Ir3Al3Ge4 (P2/m), (21-1) surface by ML-r2SCAN -> electron work function 4.57 eV